Estimates from a network trained on simulations (not simulated directly).

Task: estimate the ML-r2SCAN+rVV10 result for P63/mmc Be(0001) on P4/mmm FePt(001) (remark: this method failed a lab check).
Answer: work of separation 4.48 J/m²

Q: What does ML-r2SCAN+rVV10 with HSE06 band edges give for monoclinic Mg3P2O8(011) on top of cubic PbTe(100)?
A: The valence offset (film less substrate) is -4.22 eV.

Q: What does ML-r2SCAN give for Nb dissolved in Ni at 800 K?
A: The free energy of segregation to grain boundaries is -0.60 eV.

Task: estimate the ML-r2SCAN result for tetragonal K2IrGa7 in I41md.
Answer: estimated band gap 0.00 eV